Estimated by a model fitted to DFT

β-Ga2O3 (space group No. 12), silver-nitrogen pair (Ag_Ga–N_i) by ML-hybrid DFT (HSE06) (remark: shallow levels aren't counted) → (+/0) charge transition level above the VBM 1.21 eV
h-BN (space group P63/mmc), B on N's site next to interstitial vanadium (V, which isn't a vacancy) by ML-predicted hybrid DFT (HSE06) → E_b for Fermi level in the middle of the gap (positive means attraction) 3.68 eV
3C-SiC (space group F-43m), H on Si's site next to In on Si's site by ML-estimated hybrid DFT (HSE06) → E_b for (H_Si–In_Si)^{-} from H_Si^{-} + In_Si^{0} (positive means attraction) 1.03 eV
zinc-blende AlAs (space group F-43m), Hf on Al's site next to interstitial F by ML-estimated hybrid DFT (HSE06) → E_b for (Hf_Al–F_i)^{2+} from Hf_Al^{+} + F_i^{+} (positive means attraction) -0.02 eV